Rough figures, taken from calculations and perturbed at random.

The short answer is that the approximate HSE06 binding energy Eb (neutral pair from neutral constituents, positive means attraction) for a substitutional Zn impurity at the In site complexed with a vacancy on the In sublattice in zinc blende InP (remark: Zn_In–v_In(0) can rearrange into a lower defect; the host may rearrange around Zn_In–v_In(0); Zn_In–v_In can rearrange into a lower defect; v_In(0) can rearrange into a lower defect; the host may rearrange around v_In(0); v_In can rearrange into a lower defect) is 1.49 eV.
System: a substitutional C impurity at the N site complexed with a substitutional C impurity at the N site in cubic BN; functional: approximate HSE06; Ec − ε(-2/-1): about 3.72 eV.
Note on a substitutional Hf impurity at the In site complexed with a vacancy on the Zn sublattice in InGaZnO4 (P2/m, ordered alloy) (remark: the host may rearrange around Hf_In–v_Zn(+2); a lower state of Hf_In–v_Zn(+2) may be missing; the host may rearrange around Hf_In–v_Zn(+1)): Ec − ε(+1/+2) with approximate HSE06 is 3.1 eV.
The segregation energy per point defect for a Σ3(112) grain boundary in Mo with its roomy atom taken out, in a 2-fold cell, according to approximate LDA (Quantum ESPRESSO, on a learned potential's structure), is about -0.75 eV.
For a substitutional Ga impurity at the Si site complexed with a substitutional Mg impurity at the Si site in 4H-SiC (P63mc) (remark: at or just beyond a band edge in HSE06), the ε(0/+1) − Ev expected from approximate r2SCAN is about -0.2 eV.
When the interface of InAs with AlPSb (Sb fraction 0.875), pseudomorphic on Al0.8125Ga0.1875Sb(001) is treated with approximate HSE06 + spin-orbit coupling, the valence-band edge of InAs above that of AlP0.125Sb0.875 is about 0.0 eV.
The approximate r2SCAN functional places the ε(0/+2) − Ev for a substitutional Al impurity at the Zn site complexed with a substitutional Cl impurity at the Te site in zinc blende ZnTe (remark: the host may rearrange around Al_Zn–Cl_Te(0); Al_Zn–Cl_Te can rearrange into a lower defect) at 1.26 eV.
Based on approximate r2SCAN+rVV10, the W_sep for CuAlTe2(001) on a Ca4P2O(101) substrate is estimated at about 0.9 J m-2.
The approximate HSE06 result for the metastable Ec − ε(+3/+4) of S on O's site next to interstitial N in monoclinic HfO2 (P21/c) (remark: S_O–N_i(+3) can rearrange into a lower defect; S_O–N_i can rearrange into a lower defect; a level of S_O–N_i may be missing) is 4.5 eV.
Turning to Se in place of As at the interface of Al0.25Ga0.75As on GaAs(001) (0.78×10¹⁴ per cm²), the approximate r2SCAN E_seg (relative to bulk GaAs) amounts to about 0.0 eV.
The approximate r2SCAN (VASP, relaxed, spin orbit: False) change in electron Schottky barrier height for In for Si in plane 1 (site 2, with 1 Ti and 3 Si as neighbours) at a contact of amorphous Ti0.50Si0.50 on Si, sample 25 is 0.20 eV.
In the approximate r2SCAN (VASP, relaxed, k points: 4, spin orbit: False) description of the Sn-doped a-Mo0.33Si0.67/Si contact (sample 2, dopant on Si site 1 in plane 4, with 4 Si neighbors), the change in electron Schottky barrier height is about -0.12 eV.
With approximate r2SCAN, the single-vacancy formation energy for the Zn–vacancy pair moving on the Mo sublattice in Mo (Im-3m, bcc) is about 2.71 eV.
Note that the approximate HSE06 substitutional impurity energy in the third atomic plane of germanium, referenced to the principal interface site for Si0.5Ge0.5 on Ge(001) with a substitutional Be impurity (Ge or Si site) at the interface (areal density 1.55 × 10¹⁴ cm⁻²) (remark: the alloy is an ordered stand-in) is about 0.0 eV.
For a ZrS2/SnSe van der Waals heterostructure (remark: unreliable, as it has next to no gap; this method failed a lab check: barrier for holes), the valence-band edge of SnSe above that of ZrS2 expected from approximate r2SCAN+rVV10 with HSE06 band edges is about 2.31 eV.
Applied to a substitutional C impurity at the O site complexed with a substitutional Ca impurity at the Zr site in monoclinic ZrO2 (P21/c) (remark: the host may rearrange around C_O–Ca_Zr(+2)), approximate r2SCAN gives the metastable ε(+2/+3) − Ev as 1.45 eV.
According to approximate HSE06, the E(Ge site, 2nd Si0.5Ge0.5 atomic layer) − E(main interface site) for Sb in place of Ge or Si at the interface of Si0.5Ge0.5 on Ge(001) (1.55×10¹⁴ per cm²) (remark: the alloy is an ordered stand-in) equals 0.01 eV.
